ML estimates for possibly hypothetical materials

Ag<sub>8</sub>As<sub>3</sub>PS<sub>12</sub> (space group P-3m1) by ML-r²SCAN → frequency ω of the strongest infrared-active mode 400 cm⁻¹
LaO5SiSm (space group C2/m) by ML-r²SCAN → elastic tensor component C<sub>33</sub> 204 GPa
B<sub>2</sub>GaRh<sub>5</sub>Zr<sub>2</sub> (space group P4/mbm) by ML-r²SCAN → resistivity scaling figure of merit ρλ for the best axis 6.29 ×10⁻¹⁶ Ω m²
N<sub>4</sub>O<sub>2</sub>Ti<sub>9</sub> (space group P-3c1) by ML-r²SCAN → solar absorptance at zero transmittance 46.5 %
Ca3Ga4Ni8Pt3 (space group P21) by ML-r²SCAN → luminous transmittance T<sub>lum</sub> for a 10 nm thin film 27.0 %
PtSr<sub>2</sub>Zn<sub>3</sub> (space group P6<sub>3</sub>/mmc) by ML-r²SCAN → heat of formation with spin-orbit effects included -0.46 eV atom⁻¹
B<sub>14</sub>H<sub>26</sub>Mo<sub>2</sub>N<sub>3</sub>NaO<sub>17</sub> (space group P1) by ML-r2SCAN+U+rVV10 shifted to the HSE06 gap → energy at which direct absorption first reaches 10 per micrometre 4.32 eV
BaBGaO4 (space group R3m), Si on Ga's site by ML-r2SCAN with HSE06 band edges (remark: further charges may be stable) → E<sub>CBM</sub> - E(+1/0) 0.50 eV
RaMoO3 (space group Pm-3m) by ML-r²SCAN → absolute value of the spin polarization at E<sub>F</sub> 0.0 %
AuSb<sub>3</sub>Te<sub>4</sub>Y<sub>8</sub> (space group R-3m) by ML-r2SCAN+rVV10 → density of states at the Fermi level with spin-orbit coupling 0.447 per eV per atom
In<sub>0.3125</sub>Ga<sub>0.6875</sub>As<sub>0.5625</sub>Sb<sub>0.4375</sub>/In<sub>0.875</sub>Al<sub>0.125</sub>As<sub>0.8125</sub>P<sub>0.1875</sub> heterostructure on a (110) InP<sub>0.5625</sub>Sb<sub>0.4375</sub> substrate by ML-HSE06 + spin-orbit coupling → predicted E<sub>g</sub>(In<sub>0.3125</sub>Ga<sub>0.6875</sub>As<sub>0.5625</sub>Sb<sub>0.4375</sub>) 0.180 eV
Na2OF3 (space group P-1) by ML-r2SCAN+rVV10 and HSE06 → linear birefringence 0.205